A fitted model's guesses for real and hypothetical materials (not calculations):

formula	method	valence offset (film less substrate) [eV]
BeO(10-10)/Sr3Sn2O7(100) heterostructure	ML-r2SCAN+rVV10 with HSE06 band edges	-0.7
PbS(100)/MgSc2S4(100) heterostructure	ML-r2SCAN+rVV10 with HSE06 band edges	2.0
GeSb2Te4(0001)/La2Zr2O7(110) heterostructure, fit 2	ML-r2SCAN+rVV10 with HSE06 band edges	2.0
Cs2S3(010)/Y2Si2O7(001) [P21/c] heterostructure	ML-r2SCAN+rVV10 with HSE06 band edges	2.8